A fitted model's guesses for possibly hypothetical materials (not first-principles results)

When a N_i center in Sc3InN4 (Cm) is calculated with ML-HSE06 (remark: further charges may be stable), the transition level above valence band (0/-1) is 1.61 eV.
We ran ML-HSE06 on SrC2O5 (Pc) (remark: without LO-TO splitting) and found that its highest zone-center phonon frequency is 1722 cm-1.
We ran ML-r2SCAN+rVV10 on the (001) face of TaK3S4 (Pnma) (from the bulk band edges) and found that its ionization energy is 4.81 eV.
We ran ML-HSE06 on amorphous As85Y15 oxide (remark: a learned potential made the glass) and found that its predicted gap with tail states is 4.49 eV.
We ran ML-r²SCAN on GaPt6Ni (P4/mmm) and found that its shear modulus is 73 GPa.
We ran ML-r2SCAN+rVV10 on Al2SiTe6 (C2/c) and found that its hole mass is 1.17 m_e.
When La2Ga4O9 (P63/mmc) is calculated with ML-HSE06, the predicted band gap is 4.58 eV.
When AlZnAgO3 (Cm) is calculated with ML-r²SCAN, the electronic permittivity is 4.15.
When the O-terminated diamond (100)/Sc3RuC4 interface is calculated with ML-r²SCAN, the interface energy is -4.89 J/m².
We ran ML-r²SCAN on Cd9Zn4Al4Te3Se16 (Cm) and found that its formation energy is -0.79 eV/atom.
We ran ML-r2SCAN+rVV10 on the Ta2C (01−11) (anti-CdI2 structure)–TiAl (101) interface (remark: this method failed a lab check) and found that its work of separation is 3.72 J/m².
We ran ML-r²SCAN on the (100) face of Ga2O3 (P2/m) and found that its ionization energy is 7.31 eV.